| Compound | Space group | System | Method | Remark | Formation energy ΔEf with the Fermi level at the center of the bandgap [eV] |
|---|---|---|---|---|---|
| Ba₂O₄Ti | P4₃22 | Nb_Ti, in the growth that favours it most | ML-r2SCAN with HSE06 band edges | further charges may be stable | -0.5 |